Machine-learning estimates, not calculations

Within ML-estimated r2SCAN+rVV10, I41/amd Sn(110) on Cmc21 WP2(021) is found to have a separation work of 1.3 J m⁻².